Estimates, from a fitted model

Columns: ML-estimated mean atomic volume [Å³]; ML-estimated formation enthalpy [eV/atom]; ML-estimated thermal conductivity κ [W m⁻¹ K⁻¹]; ML-estimated characteristic Debye temperature [kelvin]
Ho6RuSb2: 26.2, -0.77, 2.89, 210
Gd5W2O12: 13.49, -3.29, 2.33, 390
Ag0.05Li0.95YbO2: 11.58, -3.15, 3.80, 420
K2NaAlP2: 25.4, -0.71, 1.39, 300
Cd3SnGe2As6: 25.7, -0.13, 3.37, 240
Zr0.05Hf0.95Ni: 16.16, -0.49, 15.9, 260
Cd0.15Ni0.85S: 15.40, -0.49, 5.6, 330
C6Ce2H24N2O19S3 (space group P-1): 9.76, -1.15, 1.43, 330
RbCdSbS3: 27.9, -0.78, 0.71, 170
GaFeC5O5F3: 15.73, -1.30, 2.90, 280
Hf21Sc8Sn7C12: 17.27, -0.86, 23.9, 370
Ca3ZrGe2O9 (space group P21/c): 13.36, -3.03, 2.87, 520
Ni1.8Mn0.2GeO4: 10.10, -1.67, 7.5, 560
Na3NbF6: 13.32, -3.07, 1.97, 360
SmNi2B2Co: 11.66, -0.49, 17.7, 490
Ti0.94Pd0.06: 17.29, -0.07, 12.4, 340
Sb8Se8.97S0.03: 27.6, -0.23, 0.90, 190
PPt2: 15.04, -0.44, 28.7, 200
AgNaS3Zr: 20.9, -1.31, 0.86, 240
V2Hg0.92Cl0.08O6: 12.73, -1.95, 2.01, 310
Ca5Cu5.76Ni0.24O12: 12.55, -1.90, 3.87, 410
Rb2NdO3: 20.4, -2.38, 1.65, 260
Rb12FeSn3F21: 20.5, -2.79, 0.72, 220
FLa2Mn2: 22.3, -1.18, 2.37, 240